Estimates, from a fitted model

Columns: ML-estimated static dielectric constant ε_s; ML-estimated band gap [eV]; ML-estimated thermal conductivity [W m⁻¹ K⁻¹]
LaPb6S7Cl 74 1.27 0.57
EuAg3I5 8.0 2.35 0.378
CF2Rh2 9.4 2.06 11.5
ytterbium(III) hydride 13.6 1.81 5.2
NdV2AgO7 13.0 2.39 1.65
CaNa2O2 10.3 5.25 9.0
TmFeSe3 19.0 0.56 1.46
GdCr2ClO4 12.3 2.69 3.60
Tb2NiO4 21.1 3.23 3.08
Li4Na2Ge6S15 8.6 3.15 1.47
Ba2ZnC2O7 (P-421m) 8.9 5.71 1.71
SrSn2PbO6 26.2 3.33 2.35
BaSrMo1.99Se0.01O8 9.6 4.51 2.92
CsMn3NbW2O12 19.6 2.49 1.46
VFeO3 27.6 0.72 3.90
Se0.25I0.75 7.6 1.46 0.70
Sr2Ho5NbGeO14 19.0 4.30 1.45
Ba2Ru(SiO4)2 9.4 2.26 2.64
trigonal Cd3Sr2Ta4O15 (P-3m1) 37.0 3.93 1.39
Sr2Dy0.3La0.7NbO6 31.5 4.06 1.53
Te0.9O0.1 41.2 0.56 1.15
Pb2CoSi2O7 15.4 3.43 1.69
NdTiSbO6 20.5 3.40 4.03
Cs2K3B10P3O25 5.6 7.05 1.95
Sr5Sb3VO15 17.3 3.35 1.74
YTeClO4 (C2/m) 8.9 3.81 3.37
orthorhombic Ca0.33Gd1.67CoO4 (Cmce) 22.6 3.02 2.24
Mg3ZnPr8O16 (P63mc) 24.1 4.70 2.07
SiAsHO3 5.4 4.87 3.13
Ca11P6S2O28 9.8 5.69 1.93
TeH2N2O6 5.6 3.88 1.36
Cs3Ga2Br9 6.1 4.00 0.448